## In0.8125Ga0.1875As0.4375Sb0.5625/Al0.3125In0.6875As interface, (001) orientation, at the in-plane lattice constant of In0.625Al0.375As
ML-HSE06 + SOC results
remark: this method failed a lab check
barrier height for holes going from the first layer to the second layer: 0.8 eV

## In0.5625Ga0.4375As0.25P0.75/InP interface, (001) orientation, at the in-plane lattice constant of InAs
ML-HSE06 + SOC results
remark: this method failed a lab check
barrier height for holes going from the first layer to the second layer: 0.3 eV